Approximate values from a learned model (not calculations)

Mn2SnC (Pmma) was studied in ML-PBEsol + SOC, where its resistivity ρ at 300 K equals 52 μΩ cm. Within an ML model of a dielectric-dependent hybrid + SOC, the LaGaxY1−xO3 (x = 0.5)/PbTiO3 heterojunction on NdScO3(001) (remark: this method failed a lab check) is found to have a valence band step from PbTiO3 to LaGa0.5Y0.5O3 of -1.2 eV. CsNaYCl5 (C2/c) was studied in ML-HSE06, where its estimated band gap equals 6.3 eV. Within ML-r2SCAN+U, Cs3Mo2O8 (C2/m) is found to have an elastic shear modulus of 9 GPa. Within ML-r2SCAN+rVV10, a (001)-oriented surface of AsOBr (C2) is found to have an IP of 6.6 eV. Within ML-r2SCAN with HSE06 band edges, an Y3Au2 contact on H-terminated diamond(001) (remark: this method failed a lab check) is found to have an n-type Schottky barrier height of 3.7 eV. Within ML-r2SCAN+rVV10 with HSE06 band edges, Ti3AlC(100) (Pm-3m) on a CuAlS2(101) (I-42d) substrate, coincidence cell 2 (remark: this method failed a lab check) is found to have an n-type Schottky barrier height of 1.4 eV. TiTaMoGa (P4mm) was studied in ML-r2SCAN, where its ħω_p equals 3.0 eV. Within ML-r2SCAN, a (01-15)-oriented surface of MgPdIn (R-3m) is found to have a surface formation energy of 0.9 J/m2. arsenic-tellurium-selenium glass (29 at.% As, 53 at.% Te and 18 at.% Se) was studied in an ML model of a learned potential, where its mass density equals 5.2 g/cm³. Within ML-r2SCAN, CdCAsP (Cc) (temperature: 300) is found to have an average LTC at 300 K excluding isotope scattering, from r2SCAN Boltzmann transport calculations of 7 W/(m·K). NbMoGaC (P6_3mc) was studied in ML-PBEsol, where its bulk modulus equals 207 GPa.